Surrogate-model predictions (not first-principles results).

We ran ML-r2SCAN on a learned potential's paths on migration of the O vacancy in orthorhombic PdS2O5 (Cmcm) (ion charge: -2, path: the easiest) and found that its migration barrier is 0.73 eV.

When migration of the S vacancy in cubic ZrSc6S8 (Fm-3m) (ion charge: -2, path: the easiest) is calculated with ML-HSE06 on a learned potential's paths, the migration barrier is 2.32 eV.

When migration of the O vacancy in rhombohedral TiMgO3 (R-3) (ion charge: -2, path: the easiest) is calculated with ML-HSE06 on a learned potential's paths, the migration barrier is 0.90 eV.

We ran ML-HSE06 on a learned potential's paths on migration of the Gd vacancy in orthorhombic PaGd3O7 (C2221) (ion charge: 3, path: the easiest) and found that its migration barrier is 2.45 eV.

When migration of the O vacancy in cubic BiTl3LiBrO6 (P213) (ion charge: -2, path: the easiest) is calculated with ML-r2SCAN on a learned potential's paths, the migration barrier is 0.56 eV.

We ran ML-r2SCAN on a learned potential's paths on migration of the Lu vacancy in monoclinic NbLuS4 (C2/c) (ion charge: 3, path: the easiest) and found that its migration barrier is 1.64 eV.

We ran ML-r2SCAN+U on a learned potential's paths on interstitial Cs diffusion in trigonal FeMnCsF6 (P321) (ion charge: 1, path: the easiest) and found that its migration barrier is 0.29 eV.

When interstitial Cu diffusion in triclinic CuYRbSi3Se2S7 (P1) (ion charge: 1, path: the easiest) is calculated with ML-r2SCAN+rVV10 on a learned potential's paths, the migration barrier is 0.45 eV.

When migration of the Fe vacancy in monoclinic FeV2Ti8 (C2/m) (path: the easiest) is calculated with ML-r2SCAN on a learned potential's paths, the migration barrier is 1.73 eV.

We ran ML-r2SCAN on a learned potential's paths on migration of the Li vacancy in orthorhombic AlMgLiSe3 (P212121) (ion charge: 1, path: the easiest) and found that its migration barrier is 0.57 eV.

When migration of the Cu vacancy in cubic NiCu3 (Pm-3n) (path: the easiest) is calculated with ML-r2SCAN on a learned potential's paths, the migration barrier is 0.62 eV.

We ran ML-HSE06 on a learned potential's paths on migration of the Ba vacancy in tetragonal UPuSr2Ba2O (I4/mmm) (ion charge: 2, path: the easiest) and found that its migration barrier is 0.63 eV.

When Al migration by the interstitial mechanism in BiAl3N4 (Cm) (charge: 3, path: the easiest) is calculated with ML-HSE06 on a learned potential's paths, the migration barrier is 1.19 eV.

When Pt migration by the vacancy mechanism in IrPt (Cmcm) (path: the easiest) is calculated with ML-r2SCAN on a learned potential's paths, the migration barrier is 1.62 eV.

When migration of the Sr vacancy in orthorhombic Sr2BaGeO6 (Pnnm) (ion charge: 2, path: the easiest) is calculated with ML-r2SCAN on a learned potential's paths, the migration barrier is 1.30 eV.

We ran ML-HSE06 on a learned potential's paths on Cl migration by the vacancy mechanism in DyWO4Cl (C2/m) (charge: -1, path: the easiest) and found that its migration barrier is 1.10 eV.

When migration of the Ag vacancy in monoclinic Ge4H12AgNSe5 (Cc) (ion charge: 1, path: the easiest) is calculated with ML-HSE06 on a learned potential's paths, the migration barrier is 0.38 eV.

We ran ML-HSE06 on a learned potential's paths on migration of the Ba vacancy in orthorhombic CuBaO2 (Cmcm) (ion charge: 2, path: the easiest) and found that its migration barrier is 1.33 eV.

When Sr migration by the interstitial mechanism in Sr3Ti2O7 (I4/mmm) (charge: 2, path: the easiest) is calculated with ML-HSE06 on a learned potential's paths, the migration barrier is 1.18 eV.

When migration of the O vacancy in orthorhombic C6H4CuNO2 (Fdd2) (ion charge: -2, path: the easiest) is calculated with ML-HSE06 on a learned potential's paths, the migration barrier is 0.99 eV.

We ran ML-HSE06 on a learned potential's paths on migration of the O vacancy in rhombohedral Mo3ZnO9 (R3m) (ion charge: 2, path: the easiest) and found that its migration barrier is 0.86 eV.

When Sb migration by the interstitial mechanism in Ca4Sb2Te (I-42d) (charge: 2, path: the easiest) is calculated with ML-r2SCAN+rVV10 on a learned potential's paths, the migration barrier is 0.53 eV.

When migration of the Al vacancy in monoclinic Al3Ta16B11C2 (C2/m) (path: the easiest) is calculated with ML-r2SCAN on a learned potential's paths, the migration barrier is 1.55 eV.

We ran ML-HSE06 on a learned potential's paths on interstitial Zn diffusion in tetragonal Zn8Te3S2O3 (P4/nmm) (ion charge: 2, path: the easiest) and found that its migration barrier is 0.56 eV.

When migration of the P vacancy in monoclinic Na3BP2O8 (C2/c) (ion charge: 1, path: the easiest) is calculated with ML-r2SCAN on a learned potential's paths, the migration barrier is 1.79 eV.

When migration of the H vacancy in triclinic C7H3Cl2NO4 (P-1) (ion charge: 2, path: the easiest) is calculated with ML-HSE06 on a learned potential's paths, the migration barrier is 0.78 eV.

We ran ML-r2SCAN on a learned potential's paths on Ag migration by the interstitial mechanism in Ag2BeSiSe2O2 (C2) (charge: 1, path: the easiest) and found that its migration barrier is 0.01 eV.

When migration of the O vacancy in monoclinic Sc3GdO6 (Pc) (ion charge: -2, path: the easiest) is calculated with ML-r2SCAN on a learned potential's paths, the migration barrier is 0.54 eV.

We ran ML-r2SCAN on a learned potential's paths on O migration by the vacancy mechanism in Sr2FeTaO6 (Fm-3m) (charge: -2, path: the easiest) and found that its migration barrier is 0.79 eV.

We ran ML-r2SCAN on a learned potential's paths on migration of the O vacancy in monoclinic GaSc7O12 (C2/c) (ion charge: -2, path: the easiest) and found that its migration barrier is 1.02 eV.

When Ru migration by the vacancy mechanism in ZrCoRu2B (P4/mmm) (path: the easiest) is calculated with ML-r2SCAN on a learned potential's paths, the migration barrier is 3.44 eV.

When Rh migration by the vacancy mechanism in RhPt (R-3m) (path: the easiest) is calculated with ML-r2SCAN on a learned potential's paths, the migration barrier is 1.64 eV.